Approximate values: calculated results with some random noise added.

System: the O_i–Sn_Si complex in α-quartz O2Si (P3221, trigonal); functional: approximate HSE06; binding energy (energy released on pairing) for neutral pair from neutral constituents: -0.1 eV.
Our approximate HSE06 estimate of the binding energy (energy released on pairing) for neutral pair from neutral constituents for the Y_Hf–La_Hf complex in monoclinic HfO2 (remark: the host may rearrange around La_Hf–Y_Hf(0)) is 0.56 eV.
The metastable E(+/2+) - E_VBM for the N_O–C_Al complex in α-Al2O3, according to approximate HSE06, is about 1.8 eV.
Method: approximate r²SCAN; property: metastable E(3-/2-) - E_VBM; structure: C on O's site next to C on O's site in monoclinic HfO2 (P21/c) (remark: a level of C_O–C_O may be missing); value: 4.17 eV.
The value we adopt for the approximate HSE06 + spin-orbit coupling valence band step from the second layer to the first layer of the Ga0.8125In0.1875As/Ga0.625In0.375As heterojunction, strained to InP (001) is about 0.1 eV.
With approximate r²SCAN, the metastable E(0/+) - E_VBM for the H_i–C_O complex in beta-Ga2O3 (C2/m, monoclinic) is about 1.90 eV.
Approximate HSE06 metastable E_CBM - E(2+/3+) for the V_O–F_O complex in θ-Al2O3: 3.5 eV.
For the V_O–Sn_In complex in GaInO4Zn (P2/m, monoclinic, an ordered alloy), the metastable E_CBM - E(2+/3+) expected from approximate HSE06 is about 0.3 eV.
The approximate HSE06 prediction for the binding energy (energy released on pairing) for Fermi energy at the valence band edge of the S_Ge–C_Ge complex in α-Ge is about 0.01 eV.
In the case of Mg diffusing interstitially in tetragonal OSn (P4/nmm, tetragonal, +2 charge state) (remark: r2SCAN's barrier changed by +0.50 eV from the smaller supercell to the larger, so it may not be converged in the cell's size), the 3D migration barrier from approximate r²SCAN is about 0.96 eV.
Entry for C on Si's site next to O on N's site in β-Si3N4 (P63/m) (remark: some electrons of C_Si–O_N(-3) may be the host's own): approximate HSE06 E_CBM - E(3-/2-) = 0.34 eV.
Note on bcc Cr(100) on a tetragonal Ni3P(110) substrate: ideal work of separation (W_sep) with approximate r2SCAN+rVV10 is about 3.42 J m-2.
The table lists the approximate HSE06 metastable E_CBM - E(2+/3+) for the V_O–Sn_In complex in bixbyite In2O3 as about 0.96 eV.
